* Fm-3m Pb(111) on R-3m GeSb2Te4(0001): ML-r2SCAN+rVV10 with HSE06 band edges (remark: this method failed a lab check) Schottky barrier Φn -0.19 eV
* film of cubic PbS(111) on cubic BaSnO3(100): ML-r2SCAN+rVV10 (remark: this method failed a lab check) W_sep 0.86 J/m^2
* YZn on ZnSe(001): ML-DFT (r2SCAN) interface energy E_int -1.34 J/m^2
* tetragonal Ba2ZnN2(001)/orthorhombic Al4CO4(010) interface: ML-r2SCAN+rVV10 with HSE06 band edges valence-band edge of Ba2ZnN2 above that of Al4CO4 3.99 eV
* film of cubic BAs(110) on tetragonal Ba3TiS5(001): ML-r2SCAN+rVV10 (remark: this method failed a lab check) W_sep 0.74 J/m^2
* YAl7N8 (space group Cm, monoclinic), N on the Y site (NY): ML-DD-RSH-CAM (remark: further charges may be stable) (-1/0) level relative to the valence band maximum 3.38 eV
* C22H12S (space group P21, monoclinic): ML-r2SCAN+rVV10 αV/3 at 300 K 20.7 ×10⁻⁶ K⁻¹
* amorphous Si0.9B0.1O1.95 on monolayer MoS2: ML-r2SCAN with hybrid band edges (remark: a learned potential made the glass; this method failed a lab check) conduction band offset (Si0.9B0.1O1.95 relative to MoS2) 3.33 eV
* LiCuZrS3 (010) (space group Cmcm, orthorhombic): ML-DFT (r2SCAN) ionization energy 4.12 eV
* Zr2W3B3 (space group P-3m1): ML-DFT (r2SCAN) E_f -0.49 eV per atom
* amorphous Sn3Bi85S12: ML-r2SCAN+rVV10 (remark: a learned potential made the glass) modulus of elasticity in tension 27.8 GPa
* potassium tetrafluoroaurate (space group I4/mcm, tetragonal): ML-DFT (r2SCAN) isotopically pure average lattice thermal conductivity at 300 K (r2SCAN, BTE) 1.17 W/m-K
* amorphous Mg–Si–Zr–O (16.3 at.% Mg, 12.4 at.% Si, 10.1 at.% Zr and 61.2 at.% O): ML-r2SCAN+rVV10 (remark: a learned potential made the glass) ρ 3.60 g/cc
* amorphous SiO2/HfO2 with an oxide layer of 50% Dy and 50% Yb: ML-DFT (r2SCAN) (remark: a learned potential made the glass; this method failed a lab check; the HfO2 is largely crystalline) ΔVT -0.339 V
* Zn16ReP7N24 (space group Cm, monoclinic): ML-hybrid DFT (HSE06) predicted band-gap energy 1.75 eV
* amorphous SiAsTe (atomic ratio Si:As:Te = 38:9:53): ML-r2SCAN+rVV10 (remark: a learned potential made the glass) ρ 4.28 g/cc
* RuSb/AlN(0001) Schottky junction: ML-r2SCAN with HSE06 band edges (remark: this method failed a lab check) Schottky barrier Φn 1.90 eV
* HClO3 (space group P212121, orthorhombic), at 300 K: ML-r2SCAN+rVV10 isotopically pure lattice thermal conductivity 1.66 W/m-K
* crystalline AgMn gate on HfO2, with 4.5 interfacial O atoms per nm²: ML-DFT (r2SCAN) (remark: a learned potential made the glass; this method failed a lab check) Φm,eff 4.81 eV
* YIn4N5 (space group Cmc21, orthorhombic), Y-site vacancy (VY): ML-hybrid DFT (HSE06) (remark: further charges may be stable) (0/+1) level relative to the valence band maximum 1.25 eV
* Hf5Si3/Si(100) Schottky junction, with Se segregation: ML-r2SCAN with HSE06 band edges (remark: this method failed a lab check) Schottky barrier Φn 0.27 eV
* bcc tantalum, dilute Ga dopant: ML-DFT (r2SCAN) solution energy relative to the elemental solute -0.40 eV
* Pu2VNi3Sb3 (space group Cc, monoclinic): ML-DFT (r2SCAN) E_f -0.60 eV per atom
* Ga(010) on Sc2Si2O7(110) (thortveitite structure): ML-r2SCAN+rVV10 with HSE06 band edges Schottky barrier Φn 1.92 eV
* TiMnCu4Zn2 (001) (space group P4/mmm, tetragonal): an ML model of the study of adsorption in HSE06 (starting from r2SCAN's structures) HSE06 adsorption energy of S -2.15 eV
* Ga2SSe2 (space group I41md), Se on Ga's site, in the growth that favours it most: ML-r2SCAN+rVV10 with HSE06 band edges (remark: further charges may be stable) defect formation energy with EF halfway between the VBM and CBM 1.51 eV
* film of rhombohedral Ni3Se2(01-12) on monoclinic As2Se3(010): ML-r2SCAN+rVV10 (remark: this method failed a lab check) W_sep 0.48 J/m^2
* Pb2CdTeO6 (space group C2/c, monoclinic), neutral Cd-site vacancy (VCd), Cd-rich: ML-DFT (r2SCAN) formation energy E_f 4.47 eV
* PtSi/BAs(110) Schottky junction: ML-DFT (r2SCAN) interface energy E_int 1.16 J/m^2
* WNi2 (space group P63/mmc): ML-PBEsol + spin-orbit coupling intrinsic resistivity at 300 K 42.1 micro-ohm cm
* PtSn4/3C-SiC(100) Schottky junction: ML-r2SCAN with HSE06 band edges (remark: this method failed a lab check) Schottky barrier Φn 0.55 eV
* interface of BaTi0.5Sn0.5O3 with NaTaO3 (substrate: BaSnO3(001)): an ML model of a dielectric-dependent hybrid + spin-orbit coupling (remark: this method failed a lab check) valence-band edge of BaSn0.5Ti0.5O3 above that of NaTaO3 -0.17 eV